Machine-learning estimates, not calculations

orthorhombic HfTe5(010)/cubic CaF2(111) by ML-estimated r2SCAN+rVV10 (remark: this method failed a lab check: work of separation) → ideal work of separation (W_sep) 0.2 J/m2
hexagonal ZrNi3(10-10)/hexagonal LaCu2(10-11) by ML-estimated r2SCAN+rVV10 → ideal work of separation (W_sep) 3.2 J/m2
P213 CoSi(110) on Pnma Ni2Si(001) by ML-estimated r2SCAN+rVV10 → ideal work of separation (W_sep) 3.5 J/m2
tetragonal Ti3Ge(101)/hexagonal HfB2(11-20) by ML-estimated r2SCAN+rVV10 → ideal work of separation (W_sep) 4.3 J/m2